Estimates from a network trained on simulations for possibly hypothetical materials (not calculations):

We ran ML-DFT (r2SCAN) on VZnB4O4 (P2/c) and found that its bulk modulus B is 127 GPa.

When C6H6Li2O6 (C2/m) is calculated with ML-r²SCAN+rVV10, the bulk modulus B is 28 GPa.

We ran ML-DFT (r2SCAN) on Y10Al3Te3 (P-62m) and found that its bulk modulus B is 61 GPa.

We ran ML-r²SCAN+rVV10 on SrCaPdAl (R3m) and found that its bulk modulus B is 25 GPa.

When Ca4Al3V5Zn3O20 (P-1) is calculated with ML-r²SCAN+U, the bulk modulus B is 163 GPa.

When VAgGa (P4/nmm) is calculated with ML-DFT (r2SCAN), the bulk modulus B is 110 GPa.

When Sc3IrPt2 (P4/mmm) is calculated with ML-DFT (r2SCAN), the bulk modulus B is 160 GPa.

When Cr2Mo2C3 (Pmm2) is calculated with ML-DFT (r2SCAN), the bulk modulus B is 268 GPa.

We ran ML-DFT (r2SCAN) on Fe6HoSc(AlO3)6 (R-3) and found that its bulk modulus B is 182 GPa.

When LaYSe6 (P4/mmm) is calculated with ML-DFT (r2SCAN), the bulk modulus B is 57 GPa.

When Ca2NiGe (R3m) is calculated with ML-r²SCAN+rVV10, the bulk modulus B is 27 GPa.

We ran ML-DFT (r2SCAN) on Hf2Mn2HRuRh2 (P-31c) and found that its bulk modulus B is 180 GPa.

When Sr6NiSc2O12 (C2/m) is calculated with ML-r²SCAN+U, the bulk modulus B is 119 GPa.

We ran ML-DFT (r2SCAN) on YAgIn (P63/mmc) and found that its bulk modulus B is 68 GPa.

When AgIr3Ge4 (Pm) is calculated with ML-DFT (r2SCAN), the bulk modulus B is 167 GPa.

We ran ML-r²SCAN+U on PbMn(SO4)2 (R-3m) and found that its bulk modulus B is 75 GPa.

When MnSc3O6 (R-3) is calculated with ML-DFT (r2SCAN), the bulk modulus B is 178 GPa.

When TbAsTe (Pnma) is calculated with ML-DFT (r2SCAN), the bulk modulus B is 69 GPa.

When ScBO3 (P63cm) is calculated with ML-DFT (r2SCAN), the bulk modulus B is 193 GPa.

We ran ML-r²SCAN+U on MgNa2Mn3O8 (P1) and found that its bulk modulus B is 90 GPa.

We ran ML-DFT (r2SCAN) on VRu2Rh5 (Fmm2) and found that its bulk modulus B is 292 GPa.

We ran ML-DFT (r2SCAN) on PdMoGe (F-43m) and found that its bulk modulus B is 178 GPa.

We ran ML-r²SCAN+U on K2NiGaF8 (P2/m) and found that its bulk modulus B is 30 GPa.

We ran ML-DFT (r2SCAN) on La2CuIn8 (P4/mmm) and found that its bulk modulus B is 56 GPa.

We ran ML-r²SCAN+U on MnSn2(BO3)2 (C2/m) and found that its bulk modulus B is 26 GPa.

When Ir2Pt(SO4)2 (P-1) is calculated with ML-DFT (r2SCAN), the bulk modulus B is 58 GPa.

We ran ML-DFT (r2SCAN) on La6MgAg (I4/mmm) and found that its bulk modulus B is 30 GPa.

We ran ML-DFT (r2SCAN) on La5Zr15Cu2Rh3 (Cmcm) and found that its bulk modulus B is 79 GPa.

When La8Al3CuSe17 (Cmc21) is calculated with ML-DFT (r2SCAN), the bulk modulus B is 58 GPa.

We ran ML-DFT (r2SCAN) on Gd2Mn3P7Ru9 (P-6) and found that its bulk modulus B is 192 GPa.

When CrAg4 (I4/m) is calculated with ML-DFT (r2SCAN), the bulk modulus B is 101 GPa.

When Mg5RhAu4 (P4/mmm) is calculated with ML-DFT (r2SCAN), the bulk modulus B is 97 GPa.